Estimates, from a fitted model

Columns: ML-estimated polycrystalline Young's modulus [GPa]; ML-estimated θ_D [K]; ML-estimated linear thermal expansion coefficient [10⁻⁶/K]
Zn0.84Ni0.18Pt0.9604Se0.0196 (P4/mmm, tetragonal) = 180, 284, 13
HgTe0.2O0.8 = 42.5, 139, 15
Ta0.43Mn2.57 = 216, 409, 15
Nb2SnH = 159, 318, 9
Ni0.44Ir0.56 = 347, 383, 9
TiCr3 = 231, 540, 8
Ti0.4Al0.6N = 378, 872, 6.8
ZnGeN1.84O0.16 = 230, 562, 4.9
CuBiRhO (P4/nmm, tetragonal) = 78, 200, 10
FeCu2Sn = 130, 292, 18
FeSbSeO = 64, 229, 15
TaCoSi = 347, 477, 7.9
Nb3Zr2C2N3 = 426, 618, 7.3
K0.75Rb0.25B5.67 = 233, 822, 11
Re0.17Mo0.83 = 345, 426, 5.7
TiZrOCl = 130, 373, 11
Lu12Fe3.07Pb1.93 = 86, 194, 12
Ca3Zr3PdN3 = 145, 363, 10
Hf2.5Ni2Sn0.5 = 177, 284, 10
Lu3Ga4Cu4 = 137, 298, 15
Ni3.04Al0.748Tl0.132Ta0.08 = 210, 426, 12
MnBiSeO = 65, 185, 15
Ti0.9In0.1 = 130, 372, 10
Ni3Bi2 = 91, 212, 15